Surrogate-model predictions

monoclinic HfO2 (No. 14), pair made of Te substituting for O and Zr substituting for Hf (TeO–ZrHf) by ML-predicted hybrid DFT (HSE06) (remark: shallow levels aren't counted) => trap level E_t − E_v (+4/+2) 1.31 eV
4H-SiC, pair made of Mg substituting for Si and Ti substituting for C (MgSi–TiC) by estimated hybrid DFT (HSE06) => binding energy E_b for (Mg_Si-Ti_C)⁻² from Mg_Si⁻² + Ti_C⁰ (energy released on pairing) 0.21 eV